Formula	Space group	Case	Functional	Result
hafnium metal	No. 194	dilute As solute	ML-r²SCAN	impurity solution energy relative to its pure element -0.75 eV
Zr8AlZnFe	Imm2	-	ML-r²SCAN	predicted E_gap 0.00 eV